Surrogate-model predictions

A complex of substitutional Li on the In sublattice and a W atom occupying an In site in bixbyite In2O3 was studied in ML-estimated HSE06 (remark: shallow levels aren't counted), where its thermodynamic charge transition level (+2/+1) from the valence band equals 0.36 eV.